P63mc BeO(11-20) on P4/nmm PrSF(001), fit 2 was studied in ML-r²SCAN+rVV10 with HSE06 band edges (remark: 4f levels left out), where its barrier height for holes going from the film to the substrate equals -1.71 eV.